| Compound | Space group | Method | Refractive index at long wavelengths |
|---|---|---|---|
| BaSr2Si3Bi2O12 | Ia-3d | ML-r2SCAN shifted to the HSE06 gap | 1.9 |
| RbTlSnSe3 | P2_1/m | ML-r2SCAN+rVV10 shifted to the HSE06 gap | 2.6 |
| CsNb2Br11 | P-1 | ML-r2SCAN+rVV10 shifted to the HSE06 gap | 2.2 |
| Bi6Pt3MoO18 | P1 | ML-r2SCAN shifted to the HSE06 gap | 2.6 |
| Ge14H13CuN5O2 | P-1 | ML-r2SCAN+rVV10 shifted to the HSE06 gap | 2.3 |
| KRb3Te12As4H4 | I4/mcm | ML-r2SCAN+rVV10 shifted to the HSE06 gap | 2.9 |
| Ba3Ga2As4 | Pnnm | ML-r2SCAN+rVV10 shifted to the HSE06 gap | 3.2 |
| K2NaAl5TlAsP6 | Ibam | ML-r2SCAN+rVV10 shifted to the HSE06 gap | 2.8 |